Estimates for ideal, clean interfaces

Formula	Method	Remark	Work of separation W$_{sep}$ [J/m2]
erbium antimonide (100) [Fm$\bar{3}$m]/zirconium nitride (100) [Fm$\bar{3}$m]	ML-estimated r²SCAN+rVV10	-	1.3
P-3m1 MgBr2(0001) on Fm-3m KH(100)	ML-estimated r²SCAN+rVV10	-	0.1
zirconium monogermanide (010) [Pnma]/Pd$_{16}$S$_7$ (110) [I$\bar{4}$3m]	ML-estimated r²SCAN+rVV10	-	3.3
distrontium germanide (001) [Pnma]/Rb$_2$HgO$_2$ (101) [I4/mmm]	ML-estimated r²SCAN+rVV10	-	0.8
Pnma PtSi(101) on Pm-3m HfRu(100)	ML-estimated r²SCAN+rVV10	-	4.4
TmIn$_3$ (111) [Pm$\bar{3}$m]/zinc oxide (0001)B [P6$_3$mc]	ML-estimated r²SCAN+rVV10	this method failed a lab check: work of separation	2.5
F-43m NiMnSb(100) on P-31m Ta2N(11-2-1)	ML-estimated r²SCAN+rVV10	-	3.5
tantalum disilicide (10$\bar{1}$1) [P6$_4$22]/tantalum (111) [Im$\bar{3}$m]	ML-estimated r²SCAN+rVV10	-	5.1